Approximate values from a learned model for real and hypothetical materials (not calculations).

[ML-r²SCAN+rVV10] BaTi2O4 in P4/mmm: electronic density of states N(E_F) with SO coupling = 0.22 per eV per atom
[ML-r²SCAN+rVV10 shifted to the HSE06 gap] BaThBr6 in C2: photon energy at which the direct absorption coefficient reaches 10 μm⁻¹ = 5.3 eV